Estimates, from a fitted model

Each compound, then its ML-estimated volume per atom [Å³]
SmNO₄: 12.50
Ta4Te12I: 29.7
Na₆Mo₂ClO₇F₃ (space group P3m1): 15.15
Cs₂Ga₂Te₅Pb₂O₂₁: 15.39
H₉PbSe₅SNO₂: 15.37
N₄H₆S₄Tc: 13.24
PICl₆ (space group Pnma): 29.5
Ce3H9MnP3S3 (space group P21/m): 14.79
beryllium silver tin sulfide BeAg₂SnS₄: 20.9
LiScP₄O₁₂: 12.65
SmMnS₂ClO₆: 15.17
holmium aluminum silicide HoAlSi₂: 18.86
Rb1.89N0.11H0.48TeCl6: 28.7
thallium cesium cadmium chloride Tl₀.₉Cs₀.₁CdCl₃: 27.2
Ce2Mn3Ag9P7: 17.91
KNaLaPO₅: 14.33
Eu5V3Al6Ge7: 20.7
RbInGeTe4: 37.0
lanthanum gallium oxide La₂Ga₄O₉: 13.13
CsHoHgTe3: 36.5
CsY(TeO₃)₂: 18.83
RbH₂TeNO₃: 14.66
K₃NbHO₂F₇: 15.46
copper scandium fluoride CuScF₆: 13.14